Calculated results with some random noise added

HfO2 (Pca21), Sr on the Hf site paired with Ta substituting for Hf
functional: approximate HSE06
-1/-2 thermodynamic level (from VBM): 5.17 eV